Approximate values from a learned model for known or invented materials (not first-principles results):

We ran ML-r²SCAN on the beryllium–silicon anti-site defect pair in Co5Be3GeSi [P4/nmm] (charge: 0) and found that its swap energy ΔE_swap for two nearby atoms is 0.51 eV.
When the ruthenium–gold anti-site defect pair in Ba3Ru2Au9 [Immm] (charge: 0) is calculated with ML-r²SCAN, the swap energy ΔE_swap for two nearby atoms is 0.42 eV.
We ran ML-r²SCAN on the silver–zinc anti-site defect pair in AgZnPSe3 [Cc] (charge: 0) and found that its swap energy ΔE_swap for two nearby atoms is 0.44 eV.
When the copper–palladium anti-site defect pair in PdCu [Pm-3m] (charge: 0) is calculated with ML-r²SCAN, the swap energy ΔE_swap for two nearby atoms is 0.45 eV.
We ran ML-r²SCAN on the tin–vanadium anti-site defect pair in V3Sn [Pm-3n] (charge: 0) and found that its swap energy ΔE_swap for two nearby atoms is 1.67 eV.
We ran ML-r²SCAN+rVV10 on the niobium–nickel anti-site defect pair in NbNiS5 [Cmcm] (charge: 0) and found that its swap energy ΔE_swap for two nearby atoms is 2.56 eV.
We ran ML-r²SCAN on the calcium–magnesium anti-site defect pair in Ca3MgPtO6 [R-3c] (charge: 0) and found that its swap energy ΔE_swap for two nearby atoms is 1.63 eV.
We ran ML-r²SCAN on the tin–calcium anti-site defect pair in CaSnN2 [I-42d] (charge: 0) and found that its swap energy ΔE_swap for two nearby atoms is 1.99 eV.